These calculated values have been blurred a little, so none is exact.

The entry for a missing oxygen atom complexed with silicon replacing hafnium in polar orthorhombic HfO2 (Pca21) records the approximate PBE0 transition level above valence band (+1/0) as 4.10 eV.
What does approximate HSE give for the transition level above valence band (-1/-2) of carbon replacing silicon complexed with aluminum replacing silicon in beta-Si3N4? about 4.97 eV.
In this work, the transition level above valence band (+6/+4) for C on O's site in monoclinic HfO2 (P21/c) (remark: the host may rearrange around C_O(+6); C_O(+6) may not be converged) at the approximate HSE level is about 2.20 eV.
The approximate HSE data give the transition level above valence band (+1/0) for N on O's site next to interstitial Cu in monoclinic HfO2 (P21/c) as 2.12 eV.
Approximate r²SCAN transition level above valence band (+1/-1) for yttrium replacing aluminum complexed with germanium replacing aluminum in α-Al2O3: about 4.35 eV.
The approximate HSE data give the transition level above valence band (0/-1) for a silicon antisite on the hafnium site complexed with fluorine replacing oxygen in hafnon (HfSiO4) as 5.03 eV.
Going by approximate PBE0, the transition level above valence band (-1/-2) for a missing zinc atom complexed with lithium replacing zinc in B4 ZnO should be 1.68 eV.
The value we adopt for the approximate HSE transition level above valence band (+5/+3) of the hydrogen interstitial complexed with carbon replacing oxygen in monoclinic Ga2O3 (remark: C_O–H_i(+5) may not be converged; the host may rearrange around C_O–H_i(+5)) is about 1.5 eV.
Within approximate HSE, the transition level above valence band (-1/-2) for titanium replacing tungsten in 2H-WSe2 comes to about 0.8 eV.
This section concerns a carbon antisite on the silicon site complexed with aluminum replacing silicon in 4H-SiC, whose transition level above valence band (0/-1) in approximate HSE is about 0.14 eV.
Next is Ti on Si's site next to interstitial C in 4H-SiC (P63mc), where approximate HSE puts the transition level above valence band (+2/0) at 1.32 eV.
In this work, the transition level above valence band (0/-2) for the fluorine interstitial complexed with nitrogen replacing oxygen in monoclinic HfO2 (remark: N_O–F_i(0) can rearrange into a lower defect; N_O–F_i can rearrange into a lower defect) at the approximate HSE level is about 2.30 eV.
Within approximate HSE, the transition level above valence band (+1/0) for magnesium replacing aluminum complexed with germanium replacing aluminum in corundum (Al2O3) comes to about 0.15 eV.
The approximate PBE0 result for the transition level above valence band (+1/0) of Zn on Al's site next to a vacancy of N in wurtzite AlN (P63mc) is 2.06 eV.
The approximate PBE0 value of the transition level above valence band (-2/-4) for tantalum replacing hafnium complexed with gallium replacing hafnium in ordered Hf0.5Zr0.5O2 (Pc, long-range-ordered alloy) (remark: some electrons of Ga_Hf–Ta_Hf(-4) may be the host's own; the host may rearrange around Ga_Hf–Ta_Hf(-4)) is about 6.1 eV.
The approximate HSE number for the transition level above valence band (+2/+1) of zirconium replacing aluminum complexed with calcium replacing aluminum in wurtzite AlN (P63mc) is -0.07 eV.
Within approximate PBE0, the transition level above valence band (+1/-1) for P on Si's site in ZrSiO4 (I41/amd) comes to 6.17 eV.
The predicted transition level above valence band (-1/-2) for a vacancy of W next to interstitial H in 2H-WS2 (P63/mmc), using approximate HSE, is about 0.80 eV.
